Learned estimates of DFT results for real and hypothetical materials (not simulated directly):

## C3Y2Au3 (P2221, orthorhombic)
ML-DFT-r2SCAN results
interband ε2 (3 eV): 8.6